Properties predicted by machine learning for possibly hypothetical materials (not simulated directly).

- Ag₂HfTe₃ (space group C2/m, no. 12): ML-r2SCAN meta-GGA r2SCAN high-frequency relative permittivity 11.6
- Li₃La₃As₄ (space group I4̄3d, no. 220): ML-r2SCAN meta-GGA r2SCAN high-frequency relative permittivity 12.7